Crystal & Space group & Functional & Longitudinal sound speed [km/s] \\
\hline
AgGa5Te8 & P-42m & ML-r2SCAN+rVV10 & 3.3 \\
MgHf3Co8 & R3m & ML-r2SCAN & 4.6 \\
SrCaZnF6 & P-31c, No. 163 & ML-r2SCAN & 5.1 \\
MgGaPS & Pnma, No. 62 & ML-r2SCAN & 6.0 \\
LaMgZn2 & R-3m, No. 166 & ML-r2SCAN & 4.2 \\
Y3Ru2Ge3 & Cmcm, No. 63 & ML-r2SCAN & 5.2 \\
Mg9ZnGa2AgPt & C2/m & ML-r2SCAN & 4.5 \\
Ni3As2S2 & Pmm2, No. 25 & ML-r2SCAN & 5.5 \\
Ti4Co3Pd & R-3m, No. 166 & ML-r2SCAN & 5.9 \\
Sr2Al2TiO7 & P21, No. 4 & ML-r2SCAN & 6.6 \\
Mg2Cu5Ge & Amm2 & ML-r2SCAN & 4.8 \\
Au3Sc & P-6m2, No. 187 & ML-r2SCAN & 3.4 \\
Nb3Ni18Mo9Pt4Rh6 & P-4m2 & ML-r2SCAN & 5.8 \\
La6Tl2Co2Au & P63/mmc, No. 194 & ML-r2SCAN & 2.9 \\
Nb3AlN6 & R-3, No. 148 & ML-r2SCAN & 8.6 \\
La2InGa3NiRh3 & Pm, No. 6 & ML-r2SCAN & 4.2 \\
NH4ReO4 & I41/a, No. 88 & ML-r2SCAN+rVV10 & 3.0 \\
Cs6Na2V3Ga & C2/c, No. 15 & ML-r2SCAN & 2.1 \\
Y4CoGa12 & Im-3m & ML-r2SCAN & 5.0 \\
Ba4SrZn2 & R-3m, No. 166 & ML-r2SCAN & 2.3 \\
FeCo6Re4Ge & P3m1, No. 156 & ML-r2SCAN & 5.5 \\
BaSc2S4 & Pmmn & ML-r2SCAN & 5.6 \\
SmSI-type hafnium nitride chloride & - & ML-r2SCAN+rVV10 & 3.6 \\
Ca9Sc8Sb6O30 & I4/mmm, No. 139 & ML-r2SCAN & 6.5 \\